A fitted model's guesses for possibly hypothetical materials.

TiPdZnIn [P21/c] by ML-r2SCAN => σ_abs/V for a small spherical nanoparticle in water at λ = 400–700 nm 13.6 μm²/μm³
Co2 Ga2 La1 [Pnma] by ML-r2SCAN => σ_abs/V for a small spherical nanoparticle in water at λ = 400–700 nm 17.0 μm²/μm³
Cu8 In2 Zr1 [Immm] by ML-r2SCAN => σ_abs/V for a small spherical nanoparticle in water at λ = 400–700 nm 15.9 μm²/μm³
Hg1 S1 Tl2 [R3m] by ML-r2SCAN+rVV10 => σ_abs/V for a small spherical nanoparticle in water at λ = 400–700 nm 8.80 μm²/μm³
Au1 Ir1 La4 [P21/m] by ML-r2SCAN => σ_abs/V for a small spherical nanoparticle in water at λ = 400–700 nm 24.2 μm²/μm³
Fe3 Ti1 Zr2 [P4/mmm] by ML-r2SCAN => σ_abs/V for a small spherical nanoparticle in water at λ = 400–700 nm 12.5 μm²/μm³
As9 Bi3 Mg3 Sr1 Zn12 [C2/m] by ML-r2SCAN+rVV10 => σ_abs/V for a small spherical nanoparticle in water at λ = 400–700 nm 7.30 μm²/μm³
As1 Mo3 Sb6 [Pmna] by ML-r2SCAN+rVV10 => σ_abs/V for a small spherical nanoparticle in water at λ = 400–700 nm 6.31 μm²/μm³
Ga2 Pt3 [P-62m] by ML-r2SCAN => σ_abs/V for a small spherical nanoparticle in water at λ = 400–700 nm 13.9 μm²/μm³
BaLaMg30 [Cm] by ML-r2SCAN => σ_abs/V for a small spherical nanoparticle in water at λ = 400–700 nm 8.79 μm²/μm³
Sc5ZrRh4 [P4/mmm] by ML-r2SCAN => σ_abs/V for a small spherical nanoparticle in water at λ = 400–700 nm 22.0 μm²/μm³
MgB2O [R-3m] by ML-r2SCAN => σ_abs/V for a small spherical nanoparticle in water at λ = 400–700 nm 22.2 μm²/μm³
Ba1 Sn5 [Immm] by ML-r2SCAN => σ_abs/V for a small spherical nanoparticle in water at λ = 400–700 nm 11.9 μm²/μm³
Cr1 Ta2 V3 [P63/mmc] by ML-r2SCAN => σ_abs/V for a small spherical nanoparticle in water at λ = 400–700 nm 9.4 μm²/μm³
TbTi3Ir8Pd4 [Pmma] by ML-r2SCAN => σ_abs/V for a small spherical nanoparticle in water at λ = 400–700 nm 8.23 μm²/μm³
Mg8 Pd1 [I4/mmm] by ML-r2SCAN => σ_abs/V for a small spherical nanoparticle in water at λ = 400–700 nm 8.52 μm²/μm³
LaCu2Ag2 [C2/c] by ML-r2SCAN => σ_abs/V for a small spherical nanoparticle in water at λ = 400–700 nm 23.1 μm²/μm³
Mn1 Mo1 Pt14 [P4/mmm] by ML-r2SCAN => σ_abs/V for a small spherical nanoparticle in water at λ = 400–700 nm 10.1 μm²/μm³
Mg2 Ni2 Pd1 [P4/mbm] by ML-r2SCAN => σ_abs/V for a small spherical nanoparticle in water at λ = 400–700 nm 17.9 μm²/μm³
Bi2 Pd1 Pt1 [P-3m1] by ML-r2SCAN => σ_abs/V for a small spherical nanoparticle in water at λ = 400–700 nm 17.9 μm²/μm³
Ga4 La3 Rh4 [I-43m] by ML-r2SCAN => σ_abs/V for a small spherical nanoparticle in water at λ = 400–700 nm 16.2 μm²/μm³
Ir1 Ni1 Sc1 [P-6m2] by ML-r2SCAN => σ_abs/V for a small spherical nanoparticle in water at λ = 400–700 nm 11.6 μm²/μm³
Bi1 C2 Hf4 Se1 [P-6m2] by ML-r2SCAN => σ_abs/V for a small spherical nanoparticle in water at λ = 400–700 nm 19.5 μm²/μm³
Ag2 Ti3 Zn1 [P21/m] by ML-r2SCAN => σ_abs/V for a small spherical nanoparticle in water at λ = 400–700 nm 16.5 μm²/μm³